Surrogate-model predictions

We ran ML-predicted r2SCAN+rVV10 on Pt3Te4(0001) covered by Cu3Ge(001) and found that its interfacial work of separation is 1.1 J/m².

We ran ML-predicted r2SCAN+rVV10 on P63/mmc Zr(10-10) on Pnma BaH2(100) (remark: this method failed a lab check: work of separation) and found that its interfacial work of separation is 1.7 J/m².

We ran ML-predicted r2SCAN+rVV10 on YAlO3(100) covered by Ag(100) (remark: this method failed a lab check: work of separation) and found that its interfacial work of separation is 1 J/m².

When MgTi2O5(110) covered by ZrSi2(010) is calculated with ML-predicted r2SCAN+rVV10 (remark: this method failed a lab check: work of separation), the interfacial work of separation is 2 J/m².

When HfSiS(001) covered by TaMoN(001) is calculated with ML-predicted r2SCAN+rVV10, the interfacial work of separation is 1 J/m².

When F-43m YPtSb(110) on P3221 SiO2(10-11) is calculated with ML-predicted r2SCAN+rVV10, the interfacial work of separation is 2.4 J/m².

We ran ML-predicted r2SCAN+rVV10 on AuSn4(001) covered by YNi2(111) and found that its interfacial work of separation is 2.9 J/m².

We ran ML-predicted r2SCAN+rVV10 on P21/m Nb2Se3(10-1) on Fd-3m Bi2Ir2O7(100) and found that its interfacial work of separation is 0.7 J/m².

We ran ML-predicted r2SCAN+rVV10 on Pm-3m HoHg(110) on R3c Ag3AsSe3(11-20) (remark: this method failed a lab check: work of separation) and found that its interfacial work of separation is 2 J/m².

We ran ML-predicted r2SCAN+rVV10 on LaNi2(111) covered by TiGe2(001) and found that its interfacial work of separation is 2.8 J/m².

We ran ML-predicted r2SCAN+rVV10 on Sr4As2O(101) covered by hexagonal BN(0001) and found that its interfacial work of separation is 0.4 J/m².

When RhTe(10-10) covered by Cu3Al(100) is calculated with ML-predicted r2SCAN+rVV10, the interfacial work of separation is 1.5 J/m².

When Cr3C2(001) covered by LiPd(0001) is calculated with ML-predicted r2SCAN+rVV10, the interfacial work of separation is 3.3 J/m².

When CaH2(011) covered by Os(0001) is calculated with ML-predicted r2SCAN+rVV10 (remark: this method failed a lab check: work of separation), the interfacial work of separation is 2.3 J/m².

When cubic SrZrO3(110) covered by Co2MnAl(100) is calculated with ML-predicted r2SCAN+rVV10 (remark: this method failed a lab check: work of separation), the interfacial work of separation is 1.7 J/m².

We ran ML-predicted r2SCAN+rVV10 on Mo3Al2C(110) covered by PaIr3(110) and found that its interfacial work of separation is 5.3 J/m².